Surrogate-model predictions

Task: estimate the ML-HSE06 result for a nearest-neighbor pair of a N_i interstitial and an extra, interstitial H atom in anatase TiO2 (remark: shallow levels aren't counted).
Answer: +6/+4 transition level relative to the CBM (downward) 2.19 eV

Q: What does surrogate HSE06 give for an oxygen interstitial beside nitrogen at an oxygen site in monoclinic ZrO2 (remark: shallow levels aren't counted)?
A: The location of ε(-1/-3) above the valence band edge is 2.89 eV.

Task: estimate the ML-HSE06 result for a complex of a Co interstitial and interstitial W in bulk 2H-WS2 (remark: shallow levels aren't counted).
Answer: ε(0/-1) measured down from the conduction band edge 0.46 eV

Task: estimate the surrogate HSE06 result for the first-neighbour pair formed by Zr substituting for Hf and an extra Cr atom between lattice sites in monoclinic HfO2 (remark: shallow levels aren't counted).
Answer: CBM-referenced depth of ε(+2/+1) 2.91 eV

Q: What does ML-estimated HSE06 give for the Ga-on-Be substitution adjacent to a vacancy on the Be sublattice in wurtzite BeO (remark: shallow levels aren't counted)?
A: The thermodynamic charge transition level (0/-1) from the valence band is 1.84 eV.

Task: estimate the ML-estimated HSE06 result for the Si vacancy and the Mg-on-Si substitution side by side in alpha-quartz SiO2 (remark: shallow levels aren't counted).
Answer: 0/-1 level relative to the VBM 2.92 eV

Task: estimate the ML-HSE06 result for a complex of a Sn_Ge substitution and interstitial fluorine in germanium.
Answer: binding energy (positive if they attract) (Sn_Ge(0) + F_i(+1) → Sn_Ge–F_i(+1)) -0.02 eV

Q: What does ML-predicted HSE06 give for Li at an interstitial site in the first coordination shell of one Ca atom in place of a host B atom in cubic BAs in F-43m?
A: The binding energy (positive if they attract) (between neutral defects) is 2.37 eV.

Q: What does ML-predicted HSE06 give for bismuth at a silicon site paired with the silicon vacancy in SiGe, ordered as zinc blende (the real alloy is random)?
A: The charge-neutral pair binding energy is 1.43 eV.

Q: What does ML-HSE06 give for Si on As's site next to interstitial Ni in zinc-blende GaAs?
A: The pair binding energy for a Fermi level at the valence band's top is 0.86 eV.

Q: What does ML-estimated HSE06 give for the +1 state of the Cu_Si-V_Si pair in SiC in F-43m (3C)?
A: The kinetic barrier to long-range diffusion is 4.82 eV.

Q: What does surrogate HSE06 give for a complex of a single Be atom replacing Al and one Hf atom in place of a host Al atom at nearest-neighbour separation in corundum (Al2O3)?
A: The complex binding energy, Be_Al(-1) + Hf_Al(-1) → Be_Al–Hf_Al(-2) is 0.08 eV.

Task: estimate the estimated HSE06 result for P replacing a N atom beside Br replacing a N atom in wurtzite GaN.
Answer: stabilization energy of the pair in Br_N(0) + P_N(0) → Br_N–P_N(0) 0.13 eV

Q: What does surrogate HSE06 give for Fe_i in charge state 0 in C in Fd-3m (diamond-cubic)?
A: The activation energy for migration is 1.39 eV.

Q: What does ML-estimated HSE06 give for Al on the Ga sublattice as a nearest neighbour of Mo on the Ga sublattice in β-Ga2O3 (remark: shallow levels aren't counted)?
A: The ε(+1/0) referenced to the valence band edge is 3.13 eV.

Q: What does ML-predicted HSE06 give for Hf occupying one Si site with one Y atom in place of a host Si atom as its nearest neighbour in β-Si3N4?
A: The pair binding energy at total charge 0 is 0.24 eV.

Task: estimate the estimated HSE06 result for the C_Mg-Sn_Mg pair in B1 MgO (remark: shallow levels aren't counted).
Answer: E(+4/+2) − E_VBM 3.14 eV

Q: What does ML-HSE06 give for a nearest-neighbor pair of a Cl_O substitution and a calcium atom occupying a tin site in rutile SnO2 (remark: shallow levels aren't counted)?
A: The thermodynamic charge transition level (0/-1) from the valence band is 1.13 eV.

Q: What does surrogate HSE06 give for the Fe_i defect in the first coordination shell of the V_O defect in orthorhombic Si2N2O?
A: The binding energy for all-neutral constituents is 1.36 eV.

Task: estimate the estimated HSE06 result for W substituting for Zn and substitutional Ag on the Zn site on neighbouring sites in zinc-blende ZnS in F-43m.
Answer: binding energy with pair and constituents neutral 2.02 eV

Q: What does ML-predicted HSE06 give for the Al_i-Fe_i complex in zinc-blende AlAs?
A: The energy lowering upon pairing, Al_i(+1) + Fe_i(0) → Al_i–Fe_i(+1) is 0.52 eV.

Q: What does estimated HSE06 give for a nearest-neighbor pair of an extra, interstitial sodium atom and a hafnium atom occupying a zinc site in wurtzite ZnO?
A: The complex binding energy for total charge +3 is -0.97 eV.

Task: estimate the ML-HSE06 result for Ca on Zn's site next to Ge on In's site in InGaZnO4 in P2/m (an ordered alloy).
Answer: equilibrium binding energy at the valence band's top 0.08 eV

Task: estimate the ML-predicted HSE06 result for Nb at a site normally held by Cu in the first coordination shell of Ga at a site normally held by Cu in cuprite Cu2O.
Answer: fixed-charge binding energy (q = 0) 0.23 eV